Machine-learning estimates, not calculations

formula  symmetry  system  theory  result
α-Al2O3  R-3c  Ag on Al's site next to interstitial Cu  surrogate HSE  binding energy (positive if they attract) (Fermi level at mid-gap) 1.32 eV
monoclinic HfO2  -  Y-on-Hf substitution neighboring a S-on-O substitution  ML-estimated HSE  binding energy (positive if they attract) (S_O(+2) + Y_Hf(-1) → S_O–Y_Hf(+1)) 0.74 eV